Values estimated by a neural network for real and hypothetical materials:

When amorphous Hf33B33Zr18La16 oxide is calculated with ML-r2SCAN with HSE06's shift (remark: a learned potential made the glass; this method failed a lab check), the estimated Tauc gap is 5.58 eV.